Machine-learning estimates, not calculations

formula, functional, remark, work of separation [J/m²]
PtIn₂(110)/Nb₂B₃(010), ML-estimated r2SCAN+rVV10, -, 2.88
Cu(100)/Mo(100), ML-estimated r2SCAN+rVV10, -, 3.75
AlSb(110)/ZnSiAs₂(110), ML-estimated r2SCAN+rVV10, -, 0.88
YH₂(111)/BaMg₂P₂(0001), ML-estimated r2SCAN+rVV10, this method failed a lab check: work of separation, 0.91
CoGa(110)/NaScO₂(0001), ML-estimated r2SCAN+rVV10, this method failed a lab check: work of separation, 0.68
YSe(100)/Ti₄O₅(001), ML-estimated r2SCAN+rVV10, -, 1.21
Sc₅Si₃(101̄0)/CoAl(110), ML-estimated r2SCAN+rVV10, -, 3.68
Pnma TiB(210) on F-43m LuNiSb(100), ML-estimated r2SCAN+rVV10, this method failed a lab check: work of separation, 2.75